Formula & Symmetry & System & Method & Remark & Result \\
\hline
Sm$_{6}$MoO$_{12}$ & R$\bar{3}$ & (10$\bar{1}$1) surface plane, from the bulk band edges & ML-HSE06 & 4f levels left out & valence band maximum below the vacuum level 6.9 eV \\
strontium gallium tantalate & I4/m & $\mathrm{Li_{Sr}}$ defect & ML-r²SCAN with HSE06 band edges & further charges may be stable & (1−/0) defect level above the top of the valence band 0.7 eV \\
Li$_{3}$InRh$_{2}$O$_{6}$ & C2/m & - & ML-r2SCAN & - & m$_{h}$* 5 m0 \\
Sc2HfO & Cmcm & - & ML-r2SCAN & - & bulk modulus B$_{0}$ 114 GPa \\
RaTeO$_{3}$ & P2$_{1}$/m & - & ML-r2SCAN & - & m$_{h}$* 1.9 m0 \\
ZnS(110)/α-FeSi$_{2}$ interface & - & - & ML-r2SCAN & - & interface energy E$_{int}$ 1.8 J/m^2 \\
La6Fe12Co3C5 & C222 & C migration by the vacancy mechanism, path: the easiest & ML-r²SCAN on a learned potential's paths & - & migration barrier 2.2 eV \\
AgMg$_{2}$BiS$_{4}$ & I$\bar{4}$2m & $\mathrm{Ag_{i}}$ diffusion, ion charge: 1, path: the easiest & ML-r²SCAN on a learned potential's paths & - & migration barrier 0.2 eV \\
Ti$_{3}$V$_{6}$Ag$_{3}$Sb$_{4}$ & P4/mmm & (110) surface plane & ML-r2SCAN & - & γ$_{surf}$ 1.2 J/m^2 \\
MnZnF$_{4}$ & P2$_{1}$/c & - & ML-r²SCAN+U & - & CBM effective mass 0.5 m0 \\
hafnium(IV) selenide & Pnma & (201) surface plane, from the bulk band edges & ML-HSE06 & - & valence band maximum below the vacuum level 5.9 eV \\
Na$_{2}$NiO$_{2}$ & R$\bar{3}$ & $\mathrm{V_{O}}$ defect, optimal growth conditions for forming the defect & ML-r²SCAN with HSE06 band edges & further charges may be stable & formation energy with the Fermi level at midgap 1.7 eV \\
MgO(100) on top of TlI(010) & - & - & ML-r²SCAN+rVV10 with HSE06 band edges & - & valence-band offset (MgO minus TlI) -1.1 eV \\
ordered Cs$_{2}$Hf$_{0.5}$Zr$_{0.5}$SnTe$_{4}$ & P$\bar{1}$ & $\mathrm{V_{Zr}}$ defect, optimal growth conditions for forming the defect & ML-r²SCAN with HSE06 band edges & further charges may be stable & formation energy with the Fermi level at midgap 0.6 eV \\
RaTi5O11 & P21/c & (13-1) surface & ML-LDA & - & valence band maximum below the vacuum level 7.0 eV \\
Ni$_{2}$RhSi$_{2}$ & C2/m & (131) surface plane & ML-r2SCAN & - & WF 4.9 eV \\
TiAl$_{3}$As & I422 & - & ML-r²SCAN+rVV10 & - & enthalpy of formation -0.4 eV atom⁻¹ \\
Mg$_{2}$Y$_{5}$ReN$_{8}$ & Immm & (105) surface plane & ML-r2SCAN & - & γ$_{surf}$ 1.2 J/m^2 \\
LaScO$_{3}$/PbZrO$_{3}$ heterostructure, pseudomorphic on Ba$_{0.5}$Pb$_{0.5}$TiO$_{3}$(001) & - & - & an ML model of a dielectric-dependent hybrid with spin–orbit coupling & this method failed a lab check & conduction-band offset (PbZrO$_{3}$ minus LaScO$_{3}$) -2.2 eV \\
ordered K$_{0.5}$Rb$_{0.5}$AgSn$_{2}$As$_{2}$Se$_{6}$ & P1 & - & ML-HSE06 & - & estimated bandgap 1.7 eV \\
LiLa$_{2}$VO$_{6}$ & C2 & - & ML-r²SCAN+U and HSE06 & - & static dielectric constant 14 \\
Ca$_{2}$OS & P2$_{1}$/c & - & ML-r²SCAN+rVV10 & - & CBM effective mass 0.6 m0 \\
NiMn2O6 & C2/m & (11-3) surface, from the bulk band edges & ML-r2SCAN & - & valence band maximum below the vacuum level 7.5 eV \\
rhodium tribromide & C2/m & (001) surface plane & ML-r²SCAN+rVV10 & - & γ$_{surf}$ 0.1 J/m^2 \\